Calculated results with some random noise added

## 4H-carborundum, P(Si)–P(Si)
approximate HSE06 hybrid DFT results
transition level above valence band (+2/+1): 2.56 eV

## sapphire (aluminium oxide), Va(O)–Hf(Al)
approximate HSE06 hybrid DFT results
transition level above valence band (0/-1): 6.95 eV

## m-zirconium oxide, Va(O)–Sr(Zr)
approximate HSE06 hybrid DFT results
remark: the host may rearrange around Sr_Zr–v_O(+2)
transition level above valence band (+2/0): 1.12 eV

## ZnO (zinc monoxide), S(O)–Na(Zn)
approximate HSE06 hybrid DFT results
remark: Na_Zn–S_O(+5) can rearrange into a lower defect; the host may rearrange around Na_Zn–S_O(+5); Na_Zn–S_O(+5) may not be converged
transition level above valence band (+5/+3): -0.04 eV

## GaN (gallium mononitride), H(i)–In(Ga)
approximate HSE06 hybrid DFT results
transition level above valence band (+1/-1): 2.7 eV

## Si (elemental silicon), H(i)
approximate HSE06 hybrid DFT results
transition level above valence band (+1/-1): 0.86 eV

## diamond (carbon), Ge(C)–As(C)
approximate HSE06 hybrid DFT results
remark: As_C–Ge_C(-1) has rearranged away from the named sites; the host may rearrange around As_C–Ge_C(-1)
transition level above valence band (+1/-1): 3.89 eV

## MgO (magnesium monoxide), Va(Mg)–B(Mg)
approximate HSE06 hybrid DFT results
transition level above valence band (+1/0): 0.57 eV

## beta-trisilicon tetranitride, Va(Si)–Va(N)
approximate HSE06 hybrid DFT results
transition level above valence band (+2/+1): 0.01 eV

## monoclinic gallia, Va(Ga)–Mg(Ga)
approximate HSE06 hybrid DFT results
remark: Mg_Ga–v_Ga(+2) can rearrange into a lower defect; the host may rearrange around Mg_Ga–v_Ga(+2); Mg_Ga–v_Ga(+1) can rearrange into a lower defect; the host may rearrange around Mg_Ga–v_Ga(+1); Mg_Ga–v_Ga can rearrange into a lower defect
transition level above valence band (+2/+1): 0.75 eV

## monoclinic hafnium dioxide (P21/c, monoclinic), N(i)–N(i)
approximate HSE06 hybrid DFT results
remark: the host may rearrange around N_i–N_i(-4); N_i–N_i(-4) may not be converged; N_i–N_i(-6) can rearrange into a lower defect; N_i–N_i(-6) is lower with its parts further apart; the host may rearrange around N_i–N_i(-6); N_i–N_i(-6) may not be converged
transition level above valence band (-4/-6): 4.79 eV

## molybdenite (molybdenum(IV) sulfide) (P63/mmc, hexagonal), Cl(S)–C(S)
approximate HSE06 hybrid DFT results
transition level above valence band (0/-1): 0.51 eV

## tungstenite (tungsten(IV) sulfide) (P63/mmc, hexagonal), H(i)–Va(W)
approximate HSE06 hybrid DFT results
transition level above valence band (-1/-2): 0.75 eV

## zinc-blende SiGe (F-43m), Ge vacancy, an ordered alloy
approximate HSE06 hybrid DFT results
remark: v_Ge(-1) can rearrange into a lower defect; v_Ge(-2) can rearrange into a lower defect
transition level above valence band (-1/-2): 0.56 eV

## bixbyite indium sesquioxide (Ia-3, cubic), F(i)–Sn(In)
approximate HSE06 hybrid DFT results
remark: Sn_In–F_i(+1) is lower with its parts further apart
transition level above valence band (+1/0): 0.26 eV

## h-boron nitride, Va(N)–Be(B)
approximate HSE06 hybrid DFT results
transition level above valence band (+2/0): 0.25 eV

## ZrSiO4 (I41/amd), P on Si's site next to P on Si's site
approximate HSE06 hybrid DFT results
transition level above valence band (0/-2): 6.25 eV

## A-type lanthanum(III) oxide, Va(O)–Hf(La)
approximate HSE06 hybrid DFT results
transition level above valence band (+3/+2): 4.02 eV

## α-quartz silicon(IV) oxide, Zr(Si)–C(Si)
approximate HSE06 hybrid DFT results
remark: C_Si–Zr_Si(-2) has rearranged away from the named sites; the host may rearrange around C_Si–Zr_Si(-2)
transition level above valence band (-1/-2): 6.89 eV

## HfZrO4 (Pc), Ta on Hf's site next to interstitial O, an ordered alloy
approximate HSE06 hybrid DFT results
remark: the host may rearrange around Ta_Hf–O_i(-3); the host may rearrange around Ta_Hf–O_i(-4); some electrons of Ta_Hf–O_i(-4) may be the host's own
transition level above valence band (-3/-4): 5.24 eV